# Output of a DFT surrogate for materials that may not exist (not first-principles results)

With ML-r2SCAN+U and HSE06, we obtain for Ba6MnO10F6 (P-1) a low-frequency dielectric constant of 11.1. Calculations on Nd5Cu4Se4S5 (No. 64) with ML-r2SCAN+rVV10 yield an enthalpy of formation of -1.66 eV atom⁻¹. Calculations on LuSbS3 (No. 11) with ML-HSE06 yield an electronic part of the relative permittivity (ε_el) of 7.32. With ML-r2SCAN, we obtain for Sr5AuO2 (I4/mcm) a ħω_p of 1.87 eV. Calculations on zirconium selenite (No. 205) with ML-r2SCAN yield an estimated band gap of 4.44 eV. With ML-r2SCAN and r2SCAN+rVV10, we obtain for AgY2F6 (No. 2) a low-frequency dielectric constant of 10.6. Calculations on an amorphous SiO2/HfO2 stack with an oxide layer whose cations are 75% tantalum and 25% bismuth with ML-r2SCAN (remark: a learned potential made the glass; this method failed a lab check; the HfO2 is largely crystalline) yield a threshold voltage shift of -0.369 V. Calculations on AlSeBr (No. 160) with ML-r2SCAN+D4 yield an enthalpy of formation of -1.11 eV atom⁻¹. Calculations on rhombohedral LaAlO3(10-14) on a grossite CaAl4O7(100) substrate with ML-r2SCAN+rVV10 with HSE06 band edges yield a VBO (LaAlO3 − CaAl4O7) of 0.27 eV. Calculations on (SiO2)0.709(Al2O3)0.163(TiO2)0.128 glass with ML-r2SCAN (remark: a learned potential made the glass) yield an estimated electronic gap counting tail states of 3.18 eV. With ML-r2SCAN+rVV10 with HSE06 band edges, we obtain for orthorhombic TlI(111) on a rhombohedral Al2O3(11-23) substrate a VBO (TlI − Al2O3) of 2.01 eV. Calculations on CaAg2As2 (No. 139) with ML-r2SCAN yield a bulk modulus B of 70 GPa.